formula, symmetry, theory, negative ratio of transverse to axial strain
Au₆Al₂B, "Fm3̄m, No. 225", ML-r²SCAN, 0.433